Estimates, from a fitted model

Bi2BaO4 is described by an ML-estimated thermal conductivity of 1.47 W/m·K. Eu3Sb2S3O15 is described by an ML-estimated thermal conductivity of 2.74 W/m·K.